All results below come from a machine-learned surrogate that estimates what the named method would give; none is a calculation or measurement. Some random noise has been added.

The entry for the first-neighbour pair formed by one Al atom in place of a host Cu atom and the Bi_O substitutional defect in Cu2O records the estimated HSE06 pair binding energy (neutral charge states, negative if unbound) as 0.61 eV.
Estimated HSE06 puts the defect-pair binding energy for one Zr atom in an interstitial position with a single Cu atom replacing Sc as its nearest neighbour in Sc2O3 (remark: all defects neutral) at 8.53 eV.
Estimated HSE06 predicts the complex binding energy (sum of the two neutral formation energies minus that of the neutral pair) for the nearest-neighbour pair of a single As atom replacing S and a single Cr atom replacing Mo in monolayer MoS2 to be 1.2 eV.
For reference, the estimated HSE06 defect-defect binding energy for Li at an interstitial site and an extra Au atom between lattice sites on neighbouring sites in GeO2 (P42/mnm) (remark: all defects neutral) is 2.06 eV.
